At ambient conditions the ML-estimated lattice constant a of trigonal Se2Te (space group P-3m1) is 3.569 Å.

Exercise 4. Use the fact that the ML-estimated lattice constant a of cubic Co4GdAs12 (Im-3) is 8.42 Å.

Chapter 3 focuses on cubic Ti0.67Cr1.33CuSe4 (Fd-3m), with an ML-estimated lattice constant of 9.8 Å.

Sample: K0.18Zr0.02ZnP2 (space group I4122). Known ML-estimated lattice constant a: 11.1 ångströms.